Approximate values from a learned model for possibly hypothetical materials

compound, space group, case, method, remark, result
V₃Fe₂Au₂, I4/mmm, -, ML-DFT (r2SCAN), -, K_0 139 GPa
"glassy Hf-Zr-Al-O-N (cation ratio Hf:Zr:Al = 70:23:7, N/(N+O) = 0.18)", -, -, ML-r²SCAN+rVV10, a learned potential made the glass, formation energy per atom -3.29 eV/atom
Sc3InO, Imma, (013) surface, ML-DFT (r2SCAN), -, E_vac − E_F 3.60 eV
Pt(001) bonded to LiGaO₂(100) (β-NaFeO2 type), -, -, ML-r²SCAN+rVV10 with HSE06 band edges, -, E_c − E_F at the interface 2.23 eV
P6₃/mmc V₂AlC(0001)/I4̄2d AgInTe₂(110) stack, -, -, ML-r²SCAN+rVV10, this method failed a lab check, work of separation 2.47 J m⁻²
BaCa3Rh, Pm-3m, (100) surface, ML-DFT-PBEsol, -, surface energy σ 0.52 J m⁻²
TiRh6Sn, P4/mmm, -, ML-DFT (r2SCAN), -, K_0 238 GPa
"glassy Ge–Si–Se (9 at.% Ge, 12 at.% Si and 79 at.% Se)", -, -, ML-r²SCAN+D3, a learned potential made the glass, estimated bandgap energy with band tails omitted 1.84 eV
Fm3̄m YP(100) on a Pm3̄m SrTiO₃(100) substrate, -, -, ML-r²SCAN+rVV10 with HSE06 band edges, this method failed a lab check, E_c − E_F at the interface 0.32 eV
Ru, P63/mmc, dilute Ag solute, ML-DFT (r2SCAN), -, ΔH_sol (elemental solute reference) 2.03 eV
Ba₂Zn₂Sb₃, C2/m, (001) surface plane, ML-DFT (r2SCAN), -, surface energy σ 0.46 J m⁻²
In0.1875Ga0.8125As0.9375P0.0625/In0.5Al0.5As on GaAs(001), -, -, ML-HSE06+SOC, this method failed a lab check, valence band lineup (In₀.₁₈₇₅Ga₀.₈₁₂₅As₀.₉₃₇₅P₀.₀₆₂₅ measured from In₀.₅Al₀.₅As) 0.16 eV
amorphous Ti40Si40Sr20 oxynitride with 43% N, -, -, ML-r²SCAN with HSE06's shift, a learned potential made the glass; this method failed a lab check, estimated Tauc gap 3.44 eV
TaW₄Ru, P4mm, -, ML-revTPSS, -, estimated band gap E_g 0.00 eV
Hf₉ZrAl₃N₇, P2/m, -, ML-DFT (r2SCAN), -, estimated band gap E_g 0.00 eV
CoSi₂(111) contact to monolayer BiOBr, -, -, ML-r²SCAN+rVV10, -, unrelaxed W_sep 0.28 J m⁻²
PbTa₂Zr₄ in bilayer form, -, -, ML-r²SCAN+rVV10, this method failed a lab check, work of separation 0.418 J m⁻²
amorphous Ge27In15S58, -, -, ML-DFT (r2SCAN), a learned potential made the glass, dielectric constant κ (static) 15.3
Ca₂Sc₂O₅, I4/m, -, ML-r²SCAN+rVV10, -, hole effective mass 1.80 m_0
Zr2NiSi3, Fmmm, -, ML-DFT (r2SCAN), -, modulus of rigidity 100 GPa
K₂Li₂ZrS₄, C2/m, -, ML-hybrid DFT (HSE06), -, ε_inf 4.62
"glassy Hf-Nb-O-N (cation ratio Hf:Nb = 54:46, N/(N+O) = 0.37)", -, -, ML-r²SCAN+rVV10, a learned potential made the glass, elastic modulus (E) 147 GPa
strontium in palladium at 650 K, -, -, ML-DFT (r2SCAN), -, grain boundary segregation free energy -1.05 eV
Fe2CoP, I-4, (211) surface, an ML model of the study of adsorption in HSE06+D4 (starting from r²SCAN's structures), -, "O* adsorption energy ΔE_ads (hybrid DFT, HSE06+D4) -0.45 eV"